Crystal & Symmetry & Functional & Hole mass [m_e] \\
\hline
KPuVCl₆ & #55 & ML-r2SCAN+U+rVV10 & 23.2 \\
Li₃GeS₂ & #10 & ML-DFT-r2SCAN & 0.58 \\
Al2InGa2N5 & C2221 & ML-DFT-r2SCAN & 1.42 \\
Co₃Bi₄O₆F₆ & #146 & ML-r2SCAN+U & 15.6 \\
NaKTl₂Br₄ & #10 & ML-r2SCAN+rVV10 & 1.00 \\
Na₅LiBr₆ & #11 & ML-r2SCAN+rVV10 & 2.34 \\
Ti₂(CN₂)N₂ & #71 & ML-r2SCAN+rVV10 & 0.76 \\
Ce₃NiAlS₇ & #173 & ML-DFT-r2SCAN & 17.6 \\